Within ML-r2SCAN+rVV10, CuAu(101) on C(110) (diamond structure) (remark: this method failed a lab check) is found to have a work of separation (WoS) of 2.62 J/m².